formula  space group  case  method  remark  result
interface of InP0.6875Sb0.3125 with CdS, pseudomorphic on InAs0.5P0.5(001)  -  -  ML-HSE06+SOC  this method failed a lab check  valence band discontinuity ΔEv (positive if higher in InP0.6875Sb0.3125) 1.47 eV
Zn2Ga2O5  Pbca, orthorhombic  -  ML-DFT (r2SCAN)  -  formation energy -1.84 eV atom⁻¹
PbS  Fm-3m, cubic  S-site Sb (Sb_S)  ML-r²SCAN+rVV10 with HSE06 band edges  further charges may be stable  acceptor level (0/−) above Ev 0.05 eV
Ca3Au/a-HfO2 stack, with 2 O/nm² at the interface  -  -  ML-DFT (r2SCAN)  a learned potential made the glass  work per unit area to separate the interface without relaxation 2.91 J/m²
NbZnAl2  P4/mmm  -  ML-DFT (r2SCAN)  -  shear modulus 81 GPa
Fe  P63/mmc, hexagonal  single iridium impurity atom  ML-DFT (r2SCAN)  -  impurity solution energy relative to its pure element -0.38 eV
Pb(111) on top of B-terminated CuAl2-type W2B(001)  -  -  ML-r²SCAN+rVV10  this method failed a lab check  work of separation 1.47 J/m²
Ga2GeSe2  P3m1, trigonal  -  ML-r²SCAN+rVV10  -  bulk modulus B0 34.7 GPa
Nb3MoMn2  P4/mmm, tetragonal  -  ML-DFT (r2SCAN)  -  intraband plasma frequency 4.46 eV
MgTi8O16  P1, triclinic  -  ML-r²SCAN+U  -  effective hole mass 10.7 m_e
RuBe3  I4/mmm  (001) surface  ML-DFT (r2SCAN)  -  O adsorption energy (r2SCAN) -1.81 eV
La12TiNbAu2S14  C2/m, monoclinic  (010)-oriented surface  ML-DFT (LDA)  -  E_vac − EF 2.90 eV